Estimates for ideal, clean interfaces

When P4/mmm NbIr(110) on Fm-3m TaN(100) is calculated with estimated r2SCAN+rVV10, the work of separation is 3.7 J/m².
When the OsO2 (101)–Pd (111) interface is calculated with estimated r2SCAN+rVV10 (remark: this method has passed no lab check, and failed one on pairs that react), the work of separation is 2.2 J/m².
When I4/mmm ZrH2 (101)/Fd-3m Si (110) is calculated with estimated r2SCAN+rVV10 (remark: this method failed a lab check: work of separation), the work of separation is 2.2 J/m².
When Fm-3m YH2 (110)/Fm-3m KCl (100) is calculated with estimated r2SCAN+rVV10 (remark: this method failed a lab check: work of separation), the work of separation is 0.4 J/m².
We ran estimated r2SCAN+rVV10 on P213 RhSi (100)/Fm-3m LaBi (100) and found that its work of separation is 2 J/m².
When Fd-3m YPt2(111) on P-3m1 HfS2(0001) is calculated with estimated r2SCAN+rVV10 (remark: this method failed a lab check: work of separation), the work of separation is 1.5 J/m².
We ran estimated r2SCAN+rVV10 on Fm-3m Co2FeAl (111)/Pm-3n Mo3Si (111) and found that its work of separation is 5.4 J/m².
We ran estimated r2SCAN+rVV10 on I41md TaAs (001)/Pm-3m ThTe (110) and found that its work of separation is 2.9 J/m².
We ran estimated r2SCAN+rVV10 on P42/mnm IrO2 (110)/P4/mmm MnGa (001) and found that its work of separation is 4.3 J/m².
We ran estimated r2SCAN+rVV10 on P-31m Ta2N (11-2-1)/P4/mmm NbRu (110) and found that its work of separation is 4.5 J/m².
We ran estimated r2SCAN+rVV10 on Pnma NiGe (101)/F-43m CuCl (110) (remark: this method failed a lab check: work of separation) and found that its work of separation is 1.3 J/m².
We ran estimated r2SCAN+rVV10 on F-43m TiPtGe (100)/Fm-3m NaBr (100) and found that its work of separation is 0.8 J/m².
When Pm-3m ScRh3 (110)/P-6m2 WC (10-10) is calculated with estimated r2SCAN+rVV10, the work of separation is 4.7 J/m².
When I4/mmm BaO2 (001)/Pmn21 Cu2MgSiS4 (010) is calculated with estimated r2SCAN+rVV10, the work of separation is 0.4 J/m².
We ran estimated r2SCAN+rVV10 on P63/mmc Re (0001)/Cmme Pb2OClF (010) (remark: this method failed a lab check: work of separation) and found that its work of separation is 0.7 J/m².
We ran estimated r2SCAN+rVV10 on Pnma PtSi(101) on P6/mmm YbSi2(10-11) and found that its work of separation is 2.3 J/m².
When P-6m2 ZrTe(10-10) on Fm-3m Co(111) is calculated with estimated r2SCAN+rVV10, the work of separation is 1.5 J/m².
When Pm-3m SrHg (111)/P6/mmm YCo5 (0001) is calculated with estimated r2SCAN+rVV10, the work of separation is 2.5 J/m².
When Fm-3m Co(100) on Pmn21 Cu2CdSiS4(010) is calculated with estimated r2SCAN+rVV10 (remark: this method failed a lab check: work of separation), the work of separation is 1.6 J/m².
When P42/nmc Nb4O5 (201)/Pnma SrY2O4 (100) is calculated with estimated r2SCAN+rVV10 (remark: this method failed a lab check: work of separation), the work of separation is 0.9 J/m².
When P-62m Pt2Ge (10-11)/P-3m1 CaI2 (0001) is calculated with estimated r2SCAN+rVV10 (remark: this method failed a lab check: work of separation), the work of separation is 0.5 J/m².
We ran estimated r2SCAN+rVV10 on P6/mmm YSi2 (10-10)/P-6m2 LiPd (10-11) and found that its work of separation is 2.5 J/m².
We ran estimated r2SCAN+rVV10 on Fm-3m ThGe (100)/P4/nmm Ba2OTe (001) (remark: this method failed a lab check: work of separation) and found that its work of separation is 0.5 J/m².
When F-43m ScAuSn (110)/P42/mnm MgH2 (110) is calculated with estimated r2SCAN+rVV10, the work of separation is 1.3 J/m².